## BaTiO3–Ba0.5Ca0.5TiO3 heterointerface on a (001) NaNbO3 substrate
an ML model of a dielectric-dependent hybrid + SOC results
remark: this method failed a lab check
hole barrier from the first layer into the second: 0.2 eV

## β-Al0.5In0.25Ga1.25O3/β-Al0.75In0.25GaO3 on β-Ga2O3(001)
an ML model of a dielectric-dependent hybrid + SOC results
remark: this method failed a lab check
hole barrier from the first layer into the second: 0.1 eV

## β-Al0.75Ga1.25O3–β-Al0.25In0.25Ga1.5O3 heterointerface on a (−201) β-Al0.75Ga1.25O3 substrate
an ML model of a dielectric-dependent hybrid + SOC results
remark: this method failed a lab check
hole barrier from the first layer into the second: -0.3 eV

## Ba0.5Sr0.5TiO3/KTaO3 on SrHf0.5Sn0.5O3(001)
an ML model of a dielectric-dependent hybrid + SOC results
remark: this method failed a lab check
hole barrier from the first layer into the second: 0.3 eV

## PbSnO3–Sr0.5Pb0.5SnO3 heterointerface on a (001) AgNbO3 substrate
an ML model of a dielectric-dependent hybrid + SOC results
remark: this method failed a lab check
hole barrier from the first layer into the second: 0.0 eV

## PbSnO3–BaHf0.25Sn0.75O3 heterointerface on a (001) SrHfO3 substrate
an ML model of a dielectric-dependent hybrid + SOC results
remark: this method failed a lab check
hole barrier from the first layer into the second: 1.0 eV

## YScO3–Ba0.5Pb0.5TiO3 heterointerface on a (001) Ba0.5Sr0.5TiO3 substrate
an ML model of a dielectric-dependent hybrid + SOC results
remark: this method failed a lab check
hole barrier from the first layer into the second: -0.9 eV

## LaSc0.75In0.25O3–La0.5Y0.5ScO3 heterointerface on a (001) SrTiO3 substrate
an ML model of a dielectric-dependent hybrid + SOC results
remark: this method failed a lab check
hole barrier from the first layer into the second: 0.0 eV

## β-Al0.5In0.25Ga1.25O3–β-Al0.75Ga1.25O3 heterointerface on a (001) β-Al0.5Ga1.5O3 substrate
an ML model of a dielectric-dependent hybrid + SOC results
remark: this method failed a lab check
hole barrier from the first layer into the second: 0.1 eV

## KTaO3–Ba0.5Sr0.5TiO3 heterointerface on a (001) SrHf0.25Ti0.75O3 substrate
an ML model of a dielectric-dependent hybrid + SOC results
remark: this method failed a lab check
hole barrier from the first layer into the second: -0.5 eV

## PbSnO3/KTaO3 on NdScO3(001)
an ML model of a dielectric-dependent hybrid + SOC results
remark: this method failed a lab check
hole barrier from the first layer into the second: 0.6 eV

## BaTiO3/PbSnO3 on YLuO3(001)
an ML model of a dielectric-dependent hybrid + SOC results
remark: this method failed a lab check
hole barrier from the first layer into the second: -0.2 eV

## β-Al0.25In0.25Ga1.5O3–β-Al0.75Ga1.25O3 heterointerface on a (001) β-Al0.5Ga1.5O3 substrate
an ML model of a dielectric-dependent hybrid + SOC results
remark: this method failed a lab check
hole barrier from the first layer into the second: 0.1 eV

## PbTiO3/Ba0.5Sr0.5TiO3 on SrTiO3(001)
an ML model of a dielectric-dependent hybrid + SOC results
remark: this method failed a lab check
hole barrier from the first layer into the second: 0.9 eV

## BaTi0.5Ge0.5O3–LaAl0.25Sc0.75O3 heterointerface on a (001) Sr0.5Pb0.5Zr0.75Ge0.25O3 substrate
an ML model of a dielectric-dependent hybrid + SOC results
remark: this method failed a lab check
hole barrier from the first layer into the second: 0.1 eV

## KTaO3/Ba0.5Sr0.5TiO3 on SrHf0.25Sn0.75O3(001)
an ML model of a dielectric-dependent hybrid + SOC results
remark: this method failed a lab check
hole barrier from the first layer into the second: -0.3 eV

## β-In0.5Ga1.5O3–β-Al1.5Ga0.5O3 heterointerface on a (001) β-Ga2O3 substrate
an ML model of a dielectric-dependent hybrid + SOC results
remark: this method failed a lab check
hole barrier from the first layer into the second: 0.4 eV

## SrSnO3–K0.5Ag0.5Ta0.75Sb0.25O3 heterointerface on a (001) NdScO3 substrate
an ML model of a dielectric-dependent hybrid + SOC results
remark: this method failed a lab check
hole barrier from the first layer into the second: -0.6 eV

## K0.5Ag0.5TaO3/LaAl0.25Sc0.75O3 on AgNbO3(001)
an ML model of a dielectric-dependent hybrid + SOC results
remark: this method failed a lab check
hole barrier from the first layer into the second: 0.2 eV

## NaTa0.25Nb0.75O3–LaAl0.25Lu0.75O3 heterointerface on a (001) NdScO3 substrate
an ML model of a dielectric-dependent hybrid + SOC results
remark: this method failed a lab check
hole barrier from the first layer into the second: -0.3 eV

## Sr0.5Pb0.5Zr0.25Ge0.75O3–KTa0.5Nb0.5O3 heterointerface on a (001) LaScO3 substrate
an ML model of a dielectric-dependent hybrid + SOC results
remark: this method failed a lab check
hole barrier from the first layer into the second: 0.6 eV

## PbZrO3–PbHfO3 heterointerface on a (001) BaSnO3 substrate
an ML model of a dielectric-dependent hybrid + SOC results
remark: this method failed a lab check
hole barrier from the first layer into the second: 0.0 eV

## Sr0.5Pb0.5TiO3–NaTa0.5Nb0.5O3 heterointerface on a (001) SrTiO3 substrate
an ML model of a dielectric-dependent hybrid + SOC results
remark: this method failed a lab check
hole barrier from the first layer into the second: 1.3 eV

## β-Al0.75In0.5Ga0.75O3/β-Ga2O3 on β-Al1.25In0.25Ga0.5O3(−201)
an ML model of a dielectric-dependent hybrid + SOC results
remark: this method failed a lab check
hole barrier from the first layer into the second: 0.3 eV

## BiScO3–Ca0.5Pb0.5ZrO3 heterointerface on a (001) BaSnO3 substrate
an ML model of a dielectric-dependent hybrid + SOC results
remark: this method failed a lab check
hole barrier from the first layer into the second: -0.2 eV

## BaTiO3–PbGeO3 heterointerface on a (001) SrZrO3 substrate
an ML model of a dielectric-dependent hybrid + SOC results
remark: this method failed a lab check
hole barrier from the first layer into the second: -0.5 eV

## β-In0.25Ga1.75O3–β-Al1.5In0.5O3 heterointerface on a (010) β-Al0.5Ga1.5O3 substrate
an ML model of a dielectric-dependent hybrid + SOC results
remark: this method failed a lab check
hole barrier from the first layer into the second: 0.2 eV

## β-Al0.75Ga1.25O3–β-Al0.5In0.25Ga1.25O3 heterointerface on a (010) β-Al0.25Ga1.75O3 substrate
an ML model of a dielectric-dependent hybrid + SOC results
remark: this method failed a lab check
hole barrier from the first layer into the second: -0.1 eV

## NaSbO3–PbSnO3 heterointerface on a (001) CaZr0.75Ti0.25O3 substrate
an ML model of a dielectric-dependent hybrid + SOC results
remark: this method failed a lab check
hole barrier from the first layer into the second: -1.3 eV

## Ba0.5Sr0.5ZrO3–CaGeO3 heterointerface on a (001) SrZrO3 substrate
an ML model of a dielectric-dependent hybrid + SOC results
remark: this method failed a lab check
hole barrier from the first layer into the second: -0.5 eV

## PbSnO3–AgTaO3 heterointerface on a (001) Ba0.5Pb0.5SnO3 substrate
an ML model of a dielectric-dependent hybrid + SOC results
remark: this method failed a lab check
hole barrier from the first layer into the second: -0.1 eV

## β-Al1.25Ga0.75O3–β-Al0.75In0.25GaO3 heterointerface on a (001) β-Ga2O3 substrate
an ML model of a dielectric-dependent hybrid + SOC results
remark: this method failed a lab check
hole barrier from the first layer into the second: -0.2 eV